Q: What does ML-r²SCAN+rVV10 give for a-As0.52Te0.28Se0.2 (remark: a learned potential made the glass)?
A: The modulus of elasticity is 18.7 GPa.

Task: estimate the ML-r²SCAN+rVV10 with HSE06 band edges result for rhombohedral GST124(0001)/orthorhombic ZrGeTe4(010).
Answer: VBO (GeSb2Te4 relative to ZrGeTe4) 0.04 eV

Q: What does ML-r²SCAN+rVV10 give for monoclinic Bi2Se3O10(100) on top of silica(100) [P43212] (remark: this method failed a lab check)?
A: The interfacial work of separation is 1.96 J m-2.

Q: What does ML-r²SCAN with HSE06 band edges give for the Ti3Rh5–silicon(100) interface, with S segregation (remark: this method failed a lab check)?
A: The Ec − EF at the interface is 0.52 eV.